orthorhombic Mg3ZnO4(1 3 1) surface (Cmmm) by an ML model of the study of adsorption in HSE06 (starting from r2SCAN's structures) => adsorption energy of H by HSE06 1.42 eV
Cu3Au (111) on Sr-terminated SrHfO3 (101) (orthorhombic perovskite type) by ML-r2SCAN+rVV10 with HSE06 band edges => electron barrier 2.76 eV